Learned estimates of DFT results.

We ran ML-r2SCAN+rVV10 on amorphous Zn50Sn27In23 oxide (remark: a learned potential made the glass) and found that its Young's modulus is 109 GPa.

We ran ML-r2SCAN+rVV10 on amorphous Si83Zr17 oxynitride with 35% N (remark: a learned potential made the glass) and found that its Young's modulus is 123 GPa.

When a-(MgO)0.817(Ta2O5)0.148(Ga2O3)0.036 is calculated with ML-r2SCAN+rVV10 (remark: a learned potential made the glass), the Young's modulus is 121 GPa.

When amorphous Si90Ga10 oxynitride with 15% N is calculated with ML-r2SCAN+rVV10 (remark: a learned potential made the glass), the Young's modulus is 87 GPa.

When a-Si0.69Y0.24B0.07O1.3N0.37 is calculated with ML-r2SCAN+rVV10 (remark: a learned potential made the glass), the Young's modulus is 99 GPa.

When a-Sn36Nb8Ge6S50 (at.%) is calculated with ML-r2SCAN+rVV10 (remark: a learned potential made the glass), the Young's modulus is 30.6 GPa.

When a-(In2O3)0.292(MgO)0.38(Ga2O3)0.168(WO3)0.161 is calculated with ML-r2SCAN+rVV10 (remark: a learned potential made the glass), the Young's modulus is 104 GPa.

We ran ML-r2SCAN+rVV10 on a-(Ta2O5)0.383(Y2O3)0.283(SiO2)0.333 (remark: a learned potential made the glass) and found that its Young's modulus is 93 GPa.

When amorphous Si44Al31Sr25 oxide is calculated with ML-r2SCAN+rVV10 (remark: a learned potential made the glass), the Young's modulus is 73 GPa.

We ran ML-DFT (r2SCAN) on Co64Tc15Zr10B11 amorphous alloy (at.%) (remark: a learned potential made the glass; the modulus is about 15% above a fully relaxed glass's) and found that its Young's modulus is 155 GPa.

When amorphous In77Zn13Ga10 oxide is calculated with ML-r2SCAN+rVV10 (remark: a learned potential made the glass), the Young's modulus is 108 GPa.

We ran ML-r2SCAN+rVV10 on a-(Ga2O3)0.331(In2O3)0.208(SnO2)0.338(HfO2)0.123 (remark: a learned potential made the glass) and found that its Young's modulus is 121 GPa.

When amorphous As31In40Te13Se16 is calculated with ML-r2SCAN+rVV10 (remark: a learned potential made the glass), the Young's modulus is 37.8 GPa.

We ran ML-r2SCAN+rVV10 on a-(SiO2)0.537(BaO)0.32(Al2O3)0.143 (remark: a learned potential made the glass) and found that its Young's modulus is 61 GPa.

We ran ML-r2SCAN+rVV10 on a-HfO2–ZrO2–SiO2 (79 mol% HfO2, 14 mol% ZrO2, 7 mol% SiO2) (remark: a learned potential made the glass) and found that its Young's modulus is 144 GPa.

When a-Si0.5B0.29Hf0.21O0.87N0.66 is calculated with ML-r2SCAN+rVV10 (remark: a learned potential made the glass), the Young's modulus is 116 GPa.

We ran ML-r2SCAN+rVV10 on amorphous Al59Zr37In4 oxide (remark: a learned potential made the glass) and found that its Young's modulus is 146 GPa.

We ran ML-r2SCAN+rVV10 on amorphous Ga13S87 (remark: a learned potential made the glass) and found that its Young's modulus is 14.2 GPa.

We ran ML-DFT (r2SCAN) on Mo65Nb19Ti16 amorphous alloy (at.%) (remark: a learned potential made the glass; the modulus is about 15% above a fully relaxed glass's) and found that its Young's modulus is 133 GPa.

When a-(Ta2O5)0.41(Al2O3)0.299(SiO2)0.291 is calculated with ML-r2SCAN+rVV10 (remark: a learned potential made the glass), the Young's modulus is 92 GPa.

When a-Si0.95Al0.05O0.41N1.05 is calculated with ML-r2SCAN+rVV10 (remark: a learned potential made the glass), the Young's modulus is 212 GPa.

We ran ML-r2SCAN+rVV10 on a-(Ga2O3)0.281(SiO2)0.329(ZnO)0.301(Ta2O5)0.089 (remark: a learned potential made the glass) and found that its Young's modulus is 87 GPa.

When amorphous Ti0.66Al0.21Ca0.13Ox is calculated with ML-r2SCAN+rVV10 (remark: a learned potential made the glass), the Young's modulus is 119 GPa.

When a-Si12Sb4Se84 (at.%) is calculated with ML-r2SCAN+rVV10 (remark: a learned potential made the glass), the Young's modulus is 12.1 GPa.